ML estimates for materials that may not exist (not calculations).

a-HfSiO₄–Pt₃Ir interface, with 4.5 O/nm² at the interface by ML-r2SCAN (remark: a learned potential made the glass) => unrelaxed work of separation 1.12 J/m^2
a-ZrO₂–VPt interface by ML-r2SCAN (remark: a learned potential made the glass) => unrelaxed work of separation 3.09 J/m^2
a-SiO₂–Mg₃Hf interface by ML-r2SCAN (remark: a learned potential made the glass) => unrelaxed work of separation 1.19 J/m^2
a-HfO₂–Al₃Ir interface by ML-r2SCAN (remark: a learned potential made the glass) => unrelaxed work of separation 2.20 J/m^2
a-HfO₂–NiMn interface by ML-r2SCAN (remark: a learned potential made the glass) => unrelaxed work of separation 2.01 J/m^2
a-Al₂O₃–Zn₃Cu interface by ML-r2SCAN (remark: a learned potential made the glass) => unrelaxed work of separation 0.75 J/m^2
crystalline W3Au on amorphous HfSiO4 by ML-r2SCAN (remark: a learned potential made the glass) => unrelaxed work of separation 1.62 J/m^2
a-ZrO₂–Zn₃Mn interface by ML-r2SCAN (remark: a learned potential made the glass) => unrelaxed work of separation 0.89 J/m^2
a-ZrO₂–crystalline Ru₃Al interface by ML-r2SCAN (remark: a learned potential made the glass) => unrelaxed work of separation 1.95 J/m^2
a-SiO₂–Sn₃Ir interface by ML-r2SCAN (remark: a learned potential made the glass) => unrelaxed work of separation 0.04 J/m^2
Hf3Au on amorphous HfO2 by ML-r2SCAN (remark: a learned potential made the glass) => unrelaxed work of separation 3.59 J/m^2
MoTi on amorphous SiO2 by ML-r2SCAN (remark: a learned potential made the glass) => unrelaxed work of separation 2.83 J/m^2